Machine-learning estimates, not calculations

With estimated r²SCAN+rVV10, we obtain for Ti(0001) on B-ended AlB2(0001) (aluminium diboride structure) (remark: this method has passed no lab check, and failed one on pairs that react) a work of separation (WoS) of 6.42 J/m².
Calculations on the cubic YH2(111)/trigonal CaIr2P2(10-10) interface with estimated r²SCAN+rVV10 (remark: this method failed a lab check: work of separation) yield a work of interfacial separation of 1.58 J/m².
With estimated r²SCAN+rVV10, we obtain for the orthorhombic YGe(001)/tetragonal Hf2Ge(101) interface a work of interfacial separation of 2.3 J/m².
With estimated r²SCAN+rVV10, we obtain for the cubic HfRu(111)/α-Ti3AlC2(0001) interface a work of interfacial separation of 4.56 J/m².
Calculations on the bcc Cr(100)/rhombohedral KLaO2(10-14) interface with estimated r²SCAN+rVV10 (remark: this method failed a lab check: work of separation) yield a work of interfacial separation of 0.71 J/m².
With estimated r²SCAN+rVV10, we obtain for the fluorite-type PtIn2(110)/hexagonal Cd(10-11) interface a work of interfacial separation of 1.62 J/m².
Calculations on the monoclinic Al2O3(100)/B3 AlSb(110) interface with estimated r²SCAN+rVV10 yield a work of interfacial separation of 0.22 J/m².
With estimated r²SCAN+rVV10, we obtain for the trigonal Sm2O2S(0001)/cubic Tl2PtCl6(110) interface a work of interfacial separation of 0.37 J/m².